Machine-learning estimates, not calculations

Au (110) [Fm-3m]/TiB₂ (10-11) [P6/mmm] junction by ML-r²SCAN+rVV10 → work of separation 2.88 J/m²